Estimated by a model fitted to DFT

estimated r²SCAN+rVV10 predicts that the cubic V<sub>3</sub>Si (110)/cubic ZrIr<sub>3</sub> (100) interface has an ideal work of separation of 6.3 J m⁻².

estimated r²SCAN+rVV10 gives the monoclinic CaGa<sub>4</sub>O<sub>7</sub> (20-1)/monoclinic Ba<sub>2</sub>Bi<sub>2</sub>O<sub>5</sub> (10-1) interface an ideal work of separation of 1.2 J m⁻².

estimated r²SCAN+rVV10 predicts that the orthorhombic SrNb<sub>6</sub>O<sub>16</sub> (010)/rhombohedral NaInSe<sub>2</sub> (01-12) interface has an ideal work of separation of 0.9 J m⁻².

estimated r²SCAN+rVV10 predicts that the rhombohedral LaCuO<sub>3</sub> (01-12)/tetragonal WSi<sub>2</sub> (110) interface has an ideal work of separation of 4.3 J m⁻².

estimated r²SCAN+rVV10 predicts that the fcc Pt (100)/tetragonal W<sub>2</sub>B (211) interface has an ideal work of separation of 5.4 J m⁻².

estimated r²SCAN+rVV10 gives the tetragonal Zr<sub>3</sub>Te (101)/perovskite Ti<sub>3</sub>AlN (110) interface an ideal work of separation of 3 J m⁻².

estimated r²SCAN+rVV10 gives the tetragonal TiSb<sub>2</sub> (110)/antifluorite Li<sub>2</sub>O (111) interface (remark: this method failed a lab check: work of separation) an ideal work of separation of 0.5 J m⁻².

estimated r²SCAN+rVV10 predicts that the cubic LaNi<sub>2</sub> (111)/cubic AlSb (111)B interface (remark: this method failed a lab check: work of separation) has an ideal work of separation of 2.7 J m⁻².

estimated r²SCAN+rVV10 predicts that the orthorhombic Ca<sub>2</sub>Si (001)/orthorhombic RuP<sub>2</sub> (010) interface has an ideal work of separation of 1.7 J m⁻².

estimated r²SCAN+rVV10 predicts that a Cu (001) coating on Al-terminated Ti<sub>3</sub>AlC<sub>2</sub> (0001) (remark: this method has passed no lab check, and failed one on pairs that react) has an ideal work of separation of 3.4 J m⁻².

estimated r²SCAN+rVV10 gives the rhombohedral Pt<sub>2</sub>Te<sub>3</sub> (0001)/hexagonal TaB<sub>2</sub> (0001) interface an ideal work of separation of 1.9 J m⁻².

estimated r²SCAN+rVV10 predicts that the hexagonal NbAu<sub>2</sub> (10-11)/tetragonal SnO<sub>2</sub> (101) interface (remark: this method failed a lab check: work of separation) has an ideal work of separation of 2.6 J m⁻².